Ir3MnV2 in Cmmm was studied in ML-r²SCAN, where its localized surface plasmon resonance quality factor −ε1/ε2 at 633 nm equals 0.00.
Within ML-r2SCAN+rVV10, H26NiO6Se14 in P-1 is found to have a valence-band separation Ev1 − Ev2 within the VBM spin channel of 0.161 eV.
Ba4Cu3ErO9 in Pm-3n was studied in ML-r²SCAN, where its interband imaginary permittivity ε″ at 1.25 eV equals 1.18.
Ba5Ga2N4 in Cmce was studied in ML-r²SCAN, where its ΘD from the first moment of the phonon DOS equals 344 K.
NbTa3O10 in P-4m2 was studied in ML-r2SCAN+rVV10, where its bulk modulus of elasticity equals 170 GPa.
Ag15Ba2Cu2 in R-3m was studied in ML-r²SCAN, where its interband imaginary permittivity ε″ at 0.5 eV equals 113.
Within ML-r²SCAN, PtSi15O32 in C2/m is found to have a crystal density of 4.69 g/cm3.
Within ML-r²SCAN, C3Nb4 in I4/mmm is found to have a F_vib including zero-point energy at 1000 K of -211 meV per atom.
Within ML-r2SCAN+rVV10 shifted to the HSE06 gap, ErHBr2 in R3m is found to have a refractive index along the c axis at 589 nm of 2.11.
Within ML-r²SCAN, MgPd5Ag2 in I4/mmm is found to have a ρλ of 11.3 ×10⁻¹⁶ Ω m².
a F8PdSr2(021) slab in C2/m was studied in ML-r²SCAN, where its offset of occupied surface levels above the VB edge equals 0.451 eV.
BPt3S2 in C2/m was studied in ML-r²SCAN, where its interband imaginary permittivity ε″ at 0.75 eV equals 28.4.
O8Pt3Sr2 in C2/m was studied in ML-r²SCAN, where its band-gap shift per unit pressure equals 10 meV/GPa.
As4Ca3Pd4 in Immm was studied in ML-r²SCAN, where its crystal density equals 6.47 g/cm3.
Within ML-r2SCAN+rVV10 shifted to the HSE06 gap, As4Cd2GeSn in I-4 is found to have a photovoltaic efficiency limit of a 0.5 μm film from direct optical transitions of 12.2 %.
Al3In3Sc2Se2Te2 in P-1 was studied in ML-r2SCAN+D4, where its net magnetization equals 0.000 Bohr magnetons per atom.